Surrogate-model predictions

Ni(001) on YTaO4(010) / surrogate r2SCAN+rVV10 (remark: this method failed a lab check: a work of adhesion's change between two substrates) / separation work: 1.14 J m⁻²
BaSiO3(001) on a MgH2(101) substrate / surrogate r2SCAN+rVV10 / ideal work of separation (W_sep): 0.9 J m⁻²
LaSn3(110) on a HfB2(10-11) substrate / surrogate r2SCAN+rVV10 / ideal work of separation (W_sep): 2 J m⁻²
RbDyO2(10-11) on an AlGaAs2(112) [zincblende (110)] substrate / surrogate r2SCAN+rVV10 / ideal work of separation (W_sep): 0.97 J m⁻²
I4/mcm TiSb2(112) on I4/mcm Pt3Ge(101) / surrogate r2SCAN+rVV10 / ideal work of separation (W_sep): 2.47 J m⁻²
NdB6(111) on a Ta2Si(112) substrate / surrogate r2SCAN+rVV10 / ideal work of separation (W_sep): 3.3 J m⁻²
Fm-3m Rb2PbCl6(110) on R-3c Ba3W2O9(01-12) / surrogate r2SCAN+rVV10 / ideal work of separation (W_sep): 0.23 J m⁻²
TiSb2(112) on a Ca2Pt3O8(0001) substrate / surrogate r2SCAN+rVV10 (remark: this method failed a lab check: work of separation) / ideal work of separation (W_sep): 2.09 J m⁻²
NbP(001) on a Ge(110) substrate / surrogate r2SCAN+rVV10 (remark: this method failed a lab check: work of separation) / ideal work of separation (W_sep): 3.42 J m⁻²
Pm-3m YZn(110) on Pn-3m Cu2O(110) / surrogate r2SCAN+rVV10 (remark: this method failed a lab check: work of separation) / ideal work of separation (W_sep): 2.9 J m⁻²
I-43d Cu15Si4(110) on Im-3m Mo(110) / surrogate r2SCAN+rVV10 / ideal work of separation (W_sep): 4.09 J m⁻²
I4/mcm CuAl2(101) on P63/mmc Tb(10-10) / surrogate r2SCAN+rVV10 / ideal work of separation (W_sep): 2.83 J m⁻²